Approximate values from a learned model for real and hypothetical materials (not simulated directly)

NiCdMnF6 [P42nm] was studied in ML-r2SCAN+U shifted to the HSE06 gap, where its photon energy at which the direct absorption coefficient reaches 10 μm⁻¹ equals 6.39 eV.

BrClOSr2 [No. 12] was studied in ML-r2SCAN+rVV10 shifted to the HSE06 gap, where its photon energy at which the direct absorption coefficient reaches 10 μm⁻¹ equals 6.13 eV.

Br3I3Na8O [No. 127] was studied in ML-r2SCAN+rVV10 shifted to the HSE06 gap, where its photon energy at which the direct absorption coefficient reaches 10 μm⁻¹ equals 5.44 eV.

Within ML-r2SCAN+rVV10 shifted to the HSE06 gap, BrLuSe [No. 59] is found to have a photon energy at which the direct absorption coefficient reaches 10 μm⁻¹ of 4.03 eV.

As6Ca18Cl9N2P [No. 2] was studied in ML-r2SCAN+rVV10 shifted to the HSE06 gap, where its photon energy at which the direct absorption coefficient reaches 10 μm⁻¹ equals 2.82 eV.

Within ML-r2SCAN shifted to the HSE06 gap, HO8Rb3Re2 [No. 12] is found to have a photon energy at which the direct absorption coefficient reaches 10 μm⁻¹ of 5.87 eV.

CaCuGaMo3O14Se [No. 2] was studied in ML-r2SCAN shifted to the HSE06 gap, where its photon energy at which the direct absorption coefficient reaches 10 μm⁻¹ equals 3.13 eV.

Within ML-r2SCAN shifted to the HSE06 gap, F18Ni7Sr2 [No. 2] is found to have a photon energy at which the direct absorption coefficient reaches 10 μm⁻¹ of 7.08 eV.

MgS4Zn3 [No. 160] was studied in ML-r2SCAN+rVV10 shifted to the HSE06 gap, where its photon energy at which the direct absorption coefficient reaches 10 μm⁻¹ equals 4.65 eV.

Within ML-r2SCAN+rVV10 shifted to the HSE06 gap, CaK2Pb2S6 [No. 12] is found to have a photon energy at which the direct absorption coefficient reaches 10 μm⁻¹ of 2.52 eV.

Within ML-r2SCAN+U+rVV10 shifted to the HSE06 gap, Cl8Fe2K [No. 12] is found to have a photon energy at which the direct absorption coefficient reaches 10 μm⁻¹ of 1.46 eV.

Ag15Nb2V3S20 [P-42m] was studied in ML-r2SCAN+rVV10 shifted to the HSE06 gap, where its photon energy at which the direct absorption coefficient reaches 10 μm⁻¹ equals 2.55 eV.

Ge3O8Zn2 [No. 166] was studied in ML-r2SCAN shifted to the HSE06 gap, where its photon energy at which the direct absorption coefficient reaches 10 μm⁻¹ equals 5.67 eV.

Within ML-r2SCAN shifted to the HSE06 gap, Cr2LuNaO8 [No. 119] is found to have a photon energy at which the direct absorption coefficient reaches 10 μm⁻¹ of 4.00 eV.

Within ML-r2SCAN+rVV10 shifted to the HSE06 gap, Se6Si2SnZr [No. 146] is found to have a photon energy at which the direct absorption coefficient reaches 10 μm⁻¹ of 2.17 eV.

Within ML-r2SCAN shifted to the HSE06 gap, GaMgO5Ta [No. 15] is found to have a photon energy at which the direct absorption coefficient reaches 10 μm⁻¹ of 5.93 eV.

Within ML-r2SCAN+U+rVV10 shifted to the HSE06 gap, Br18I6LiNa3P4 [No. 15] is found to have a photon energy at which the direct absorption coefficient reaches 10 μm⁻¹ of 2.93 eV.

CaO6PbTe [No. 167] was studied in ML-r2SCAN shifted to the HSE06 gap, where its photon energy at which the direct absorption coefficient reaches 10 μm⁻¹ equals 4.26 eV.

RbNaAg2Se2 [P-3m1] was studied in ML-r2SCAN+rVV10 shifted to the HSE06 gap, where its photon energy at which the direct absorption coefficient reaches 10 μm⁻¹ equals 2.39 eV.

F6Fr2KY [No. 225] was studied in ML-r2SCAN shifted to the HSE06 gap, where its photon energy at which the direct absorption coefficient reaches 10 μm⁻¹ equals 9.33 eV.

AlLiOSiTe3 [No. 2] was studied in ML-r2SCAN+rVV10 shifted to the HSE06 gap, where its photon energy at which the direct absorption coefficient reaches 10 μm⁻¹ equals 3.22 eV.

O11Os2P2 [No. 62] was studied in ML-r2SCAN shifted to the HSE06 gap, where its photon energy at which the direct absorption coefficient reaches 10 μm⁻¹ equals 1.99 eV.

Cs2F12TlV3 [No. 2] was studied in ML-r2SCAN+U shifted to the HSE06 gap, where its photon energy at which the direct absorption coefficient reaches 10 μm⁻¹ equals 4.64 eV.

Cs2F6NaV [No. 12] was studied in ML-r2SCAN+U shifted to the HSE06 gap, where its photon energy at which the direct absorption coefficient reaches 10 μm⁻¹ equals 7.44 eV.

BiCaI6Sr3 [No. 14] was studied in ML-r2SCAN+U shifted to the HSE06 gap, where its photon energy at which the direct absorption coefficient reaches 10 μm⁻¹ equals 2.00 eV.

CuMoN4Sr2 [No. 189] was studied in ML-r2SCAN shifted to the HSE06 gap, where its photon energy at which the direct absorption coefficient reaches 10 μm⁻¹ equals 1.89 eV.

AlBi2Hf2Rh [No. 122] was studied in ML-r2SCAN shifted to the HSE06 gap, where its photon energy at which the direct absorption coefficient reaches 10 μm⁻¹ equals 1.55 eV.

BaO16V8 [No. 2] was studied in ML-r2SCAN+U shifted to the HSE06 gap, where its photon energy at which the direct absorption coefficient reaches 10 μm⁻¹ equals 1.58 eV.

Within ML-r2SCAN shifted to the HSE06 gap, Cu9Li3O8S16Sn6Zn6 [No. 19] is found to have a photon energy at which the direct absorption coefficient reaches 10 μm⁻¹ of 2.58 eV.

Within ML-r2SCAN shifted to the HSE06 gap, F7PtRb3 [No. 5] is found to have a photon energy at which the direct absorption coefficient reaches 10 μm⁻¹ of 7.32 eV.

Y5ZnCuPtO11 [R-3m] was studied in ML-r2SCAN shifted to the HSE06 gap, where its photon energy at which the direct absorption coefficient reaches 10 μm⁻¹ equals 4.09 eV.

Within ML-r2SCAN shifted to the HSE06 gap, P2PtS6 [No. 53] is found to have a photon energy at which the direct absorption coefficient reaches 10 μm⁻¹ of 2.83 eV.